- Mg6Cu2Al (Immm): ML-r2SCAN elastic constant (C33) 93 GPa
- YScCuRe2 (Immm): ML-r2SCAN elastic constant (C33) 211 GPa
- Ca3Ir2Ag3 (Cmcm): ML-r2SCAN elastic constant (C33) 101 GPa
- Zn2CrPd3 (Cmc21): ML-r2SCAN elastic constant (C33) 213 GPa
- SbAsS3 (Pnma): ML-r²SCAN+rVV10 elastic constant (C33) 34 GPa
- CaMgBiSb3Rh4 (P21/m): ML-r2SCAN elastic constant (C33) 157 GPa
- Zr6GaAu (I4/mmm): ML-r2SCAN elastic constant (C33) 139 GPa
- Sc4RuZnGa2 (R-3m): ML-r2SCAN elastic constant (C33) 200 GPa
- Ti4Ru5In (P4/mmm): ML-r2SCAN elastic constant (C33) 386 GPa
- Ag3PdFe3O8 (C2/m): ML-r2SCAN elastic constant (C33) 309 GPa
- Ti6C5O (R-3): ML-r2SCAN elastic constant (C33) 508 GPa
- BaRaMn2N6 (I212121): ML-r2SCAN elastic constant (C33) 85 GPa
- LaY7Ag16O16 (P3m1): ML-r²SCAN+U elastic constant (C33) 197 GPa
- CoRh4 (R-3m): ML-r2SCAN elastic constant (C33) 492 GPa
- magnesium orthotellurate (Mg3TeO6) (R3): ML-r²SCAN+U elastic constant (C33) 256 GPa
- RuPt2Au (R-3m): ML-r2SCAN elastic constant (C33) 328 GPa
- LaAg2Mn2Al (Cmmm): ML-r2SCAN elastic constant (C33) 133 GPa
- LaIrAsO6 (P312): ML-r2SCAN elastic constant (C33) 187 GPa
- Sr3Bi3TaSi2O14 (P321): ML-r2SCAN elastic constant (C33) 161 GPa
- Ba8Ga2Sn (C2/m): ML-r2SCAN elastic constant (C33) 28 GPa
- Yb2Ta6Cu4Ir3 (I4/mmm): ML-r2SCAN elastic constant (C33) 221 GPa
- ReFe4Al3 (P4/mmm): ML-r2SCAN elastic constant (C33) 220 GPa
- Ag2Pt14Te9 (I4/m): ML-r2SCAN elastic constant (C33) 198 GPa
- K2Al2Ti3O10 (Fdd2): ML-r2SCAN elastic constant (C33) 150 GPa
- Cs2MgPb (Cmcm): ML-r2SCAN elastic constant (C33) 20 GPa
- GdHf6Zn9In9 (Pmmm): ML-r2SCAN elastic constant (C33) 161 GPa
- MgCoTe2O8 (Cmmm): ML-r²SCAN+U elastic constant (C33) 377 GPa
- VO3 (P6322): ML-r2SCAN elastic constant (C33) 141 GPa
- LaAu4Pd6 (I-42m): ML-r2SCAN elastic constant (C33) 193 GPa
- YHf2Mn2 (I4/mmm): ML-r2SCAN elastic constant (C33) 116 GPa
- Ca4RhMn (C2/c): ML-r2SCAN elastic constant (C33) 54 GPa
- Ho2Co2Fe (Immm): ML-r2SCAN elastic constant (C33) 130 GPa